Estimated by a model fitted to DFT

Q: What does surrogate HSE06 give for one Si atom in place of a host Ga atom with the Na_Ga substitutional defect as its nearest neighbour in wurtzite GaN (P63mc)?
A: The neutral complex dissociation energy is 3.44 eV.

Task: estimate the estimated r2SCAN result for interstitial Hf diffusion in BAs (F-43m) (zinc-blende, charge +2).
Answer: migration energy 2.01 eV

Q: What does ML-HSE06 give for a nearest-neighbor pair of a silicon atom occupying a gallium site and a scandium atom occupying a gallium site in zinc-blende GaAs (F-43m)?
A: The stabilization energy of the pair in Sc_Ga(0) + Si_Ga(+1) → Sc_Ga–Si_Ga(+1) is 0.03 eV.

Q: What does surrogate r2SCAN give for interstitial P atoms [+1] in MoS2 (P63/mmc) (bulk 2H)?
A: The activation energy for migration is 0.91 eV.

Task: estimate the surrogate HSE06 result for Si replacing an Al atom beside As replacing an O atom in α-Al2O3 (R-3c).
Answer: binding energy of the pair in charge state +3 -0.26 eV

Q: What does ML-HSE06 give for the In monovacancy adjacent to the Ge_Ga substitutional defect in CuAu-type InGaAs2 (an ordered alloy)?
A: The binding energy (positive if they attract) (Ge_Ga(+1) + v_In(-2) → Ge_Ga–v_In(-1)) is 0.64 eV.

Q: What does estimated r2SCAN give for vacancy-mediated Ba diffusion in SiC (F-43m) (3C, on C's site, paired with a vacancy of C, charge +2)?
A: The migration energy is 4.98 eV.

Task: estimate the ML-estimated HSE06 result for Al on Mg's site next to Ti on Mg's site in MgO (Fm-3m) (remark: shallow levels aren't counted).
Answer: (+1/0) level measured from the valence band maximum 6.47 eV